A fitted model's guesses for possibly hypothetical materials (not calculations).

When Li3PO4(110) covered by Ag(001) is calculated with ML-r²SCAN+rVV10 with HSE06 band edges, the n-type Schottky barrier is 4.61 eV.
We ran ML-r²SCAN+rVV10 with HSE06 band edges on Y2Si2O7(111) covered by RuAl(110) and found that its n-type Schottky barrier is 2.41 eV.
When BaO-terminated BaSnO3(001) covered by Al3Sc(111) is calculated with ML-r²SCAN+rVV10 with HSE06 band edges, the n-type Schottky barrier is -0.64 eV.
When Bi(0001) on Li2CO3(001) (zabuyelite structure) is calculated with ML-r²SCAN+rVV10 with HSE06 band edges, the n-type Schottky barrier is 3.75 eV.
When Sn(100) on LiYF4(101) (scheelite structure) is calculated with ML-r²SCAN+rVV10 with HSE06 band edges, the n-type Schottky barrier is 4.06 eV.
When ZnO(10−10) covered by Zr(0001) is calculated with ML-r²SCAN+rVV10 with HSE06 band edges, the n-type Schottky barrier is -0.25 eV.
We ran ML-r²SCAN+rVV10 with HSE06 band edges on WO3(010) covered by Pd(001) and found that its n-type Schottky barrier is 0.11 eV.
We ran ML-r²SCAN+rVV10 with HSE06 band edges on Ta(110) on SrF2(111) (fluorite structure) and found that its n-type Schottky barrier is 2.54 eV.
When V(110) on Li2CO3(001) (zabuyelite structure) is calculated with ML-r²SCAN+rVV10 with HSE06 band edges, the n-type Schottky barrier is 2.58 eV.
We ran ML-r²SCAN+rVV10 with HSE06 band edges on α-silicon nitride-structured Si3N4(10−10) covered by Hf(0001) and found that its n-type Schottky barrier is 3.27 eV.
We ran ML-r²SCAN+rVV10 with HSE06 band edges on MgCO3(10−14) covered by V(110) and found that its n-type Schottky barrier is 2.18 eV.
We ran ML-r²SCAN+rVV10 with HSE06 band edges on Sb(0001) on CaWO4(001) (scheelite structure) and found that its n-type Schottky barrier is 1.40 eV.
We ran ML-r²SCAN+rVV10 with HSE06 band edges on CeO2(111) covered by Sn(100) and found that its n-type Schottky barrier is 0.82 eV.
When LaGaO3(100) covered by Cu(001) is calculated with ML-r²SCAN+rVV10 with HSE06 band edges, the n-type Schottky barrier is 1.97 eV.
When baddeleyite-structured HfO2(001) covered by Re(0001) is calculated with ML-r²SCAN+rVV10 with HSE06 band edges, the n-type Schottky barrier is 1.80 eV.
When Ni(001) on LiTaO3(10−10) (lithium niobate structure) is calculated with ML-r²SCAN+rVV10 with HSE06 band edges, the n-type Schottky barrier is 1.47 eV.
We ran ML-r²SCAN+rVV10 with HSE06 band edges on AgMg(110) on MgCO3(10−14) (calcite structure) and found that its n-type Schottky barrier is 1.95 eV.
When Y(0001) on NaCl(001) (rock salt structure) is calculated with ML-r²SCAN+rVV10 with HSE06 band edges, the n-type Schottky barrier is 1.29 eV.
When Sr2TiO4(001) covered by CuZn(110) is calculated with ML-r²SCAN+rVV10 with HSE06 band edges, the n-type Schottky barrier is 0.90 eV.
We ran ML-r²SCAN+rVV10 with HSE06 band edges on Fe(110) on InTaO4(010) (wolframite structure) and found that its n-type Schottky barrier is 1.44 eV.
When Na2O(110) covered by Ni(111) is calculated with ML-r²SCAN+rVV10 with HSE06 band edges, the n-type Schottky barrier is 0.84 eV.
When Ca-terminated CaTiO3(010) covered by Ru(0001) is calculated with ML-r²SCAN+rVV10 with HSE06 band edges, the n-type Schottky barrier is 1.05 eV.
We ran ML-r²SCAN+rVV10 with HSE06 band edges on Cd(0001) on Mg2SiO4(100) (olivine structure) and found that its n-type Schottky barrier is 3.17 eV.
We ran ML-r²SCAN+rVV10 with HSE06 band edges on CaO(110) covered by AgMg(110) and found that its n-type Schottky barrier is 1.72 eV.
We ran ML-r²SCAN+rVV10 with HSE06 band edges on NaCl(001) covered by W(110) and found that its n-type Schottky barrier is 2.62 eV.
We ran ML-r²SCAN+rVV10 with HSE06 band edges on baddeleyite-structured ZrO2(001) covered by W(110) and found that its n-type Schottky barrier is 1.25 eV.
When Hf-terminated SrHfO3(101) covered by Mo(110) is calculated with ML-r²SCAN+rVV10 with HSE06 band edges, the n-type Schottky barrier is 2.08 eV.
When KBr(110) covered by Cu(111) is calculated with ML-r²SCAN+rVV10 with HSE06 band edges, the n-type Schottky barrier is 2.30 eV.
When CuAlO2(01−12) covered by Bi(0001) is calculated with ML-r²SCAN+rVV10 with HSE06 band edges, the n-type Schottky barrier is 1.66 eV.
We ran ML-r²SCAN+rVV10 with HSE06 band edges on Ag(001) on Nb2O5(111) (B-type pentoxide structure) and found that its n-type Schottky barrier is 0.49 eV.
We ran ML-r²SCAN+rVV10 with HSE06 band edges on BiOCl(001) covered by Mo(110) and found that its n-type Schottky barrier is -0.10 eV.
When LiTaO3(10−10) covered by Pt(111) is calculated with ML-r²SCAN+rVV10 with HSE06 band edges, the n-type Schottky barrier is 2.26 eV.